Crystal  Space group  Method  Remark  Highest Γ-point phonon frequency [cm⁻¹]
VMn$_{2}$SbO$_{6}$  Pnma  ML-PBEsol+U  without LO-TO splitting  770
yttrium hexacyanocobaltate(III)  P6$_{3}$/mmc  ML-r2SCAN  without LO-TO splitting  2307
TaBa$_{4}$N$_{4}$  P$\bar{1}$  ML-r2SCAN  without LO-TO splitting  758
Tb$_{2}$Al$_{6}$Bi$_{3}$As$_{3}$Pd$_{3}$  P4/mmm  ML-r2SCAN  without LO-TO splitting  355
Au$_{7}$Rh$_{6}$GaBa$_{15}$  P4/nmm  ML-r2SCAN  without LO-TO splitting  176
IrHfLiSi  F$\bar{4}$3m  ML-r2SCAN  without LO-TO splitting  396
NbLi$_{5}$O$_{5}$  C2/m  ML-r2SCAN  without LO-TO splitting  784
CdZn4Se4O  Imm2  ML-r2SCAN  without LO-TO splitting  447
Ca4Zn4Se7S  P-4m2  ML-r2SCAN  without LO-TO splitting  299
NbLaSe  P6$_{3}$/mmc  ML-r2SCAN  without LO-TO splitting  222
Ac$_{2}$Si$_{2}$O$_{7}$  Pnma  ML-r2SCAN  without LO-TO splitting  1045
AuAg$_{3}$S$_{2}$  R32  ML-r2SCAN  without LO-TO splitting  340
Dy4Al2Cu3O12  C2/m  ML-r2SCAN  without LO-TO splitting  768
Ba$_{4}$P$_{2}$Se  Fd$\bar{3}$m  ML-r2SCAN+rVV10  without LO-TO splitting  226
Hg$_{2}$ZnMn$_{3}$O$_{9}$  Pc  ML-r2SCAN+U  without LO-TO splitting  695
BiMgF5  C2/c  ML-r2SCAN+U  without LO-TO splitting  545
ordered Ba$_{0.75}$Sr$_{0.25}$MoO$_{4}$  P$\bar{1}$  ML-r2SCAN+rVV10  without LO-TO splitting  919
GaBeSiP$_{3}$  I4$_{1}$/a  ML-r2SCAN+rVV10  without LO-TO splitting  604
cerium(IV) germanate  I$\bar{4}$m2  ML-r2SCAN  without LO-TO splitting  754
TiSrCr2O5  P4/mmm  ML-r2SCAN+U  without LO-TO splitting  705
HfSrN$_{2}$  P4/nmm  ML-r2SCAN  without LO-TO splitting  755
Fr3Tl2H5F10  I4/mcm  ML-r2SCAN  without LO-TO splitting  2576
RuPo$_{7}$O$_{16}$  Immm  ML-HSE06  without LO-TO splitting  713
Ga$_{5}$AgTe$_{8}$  P$\bar{4}$2m  ML-r2SCAN+rVV10  without LO-TO splitting  234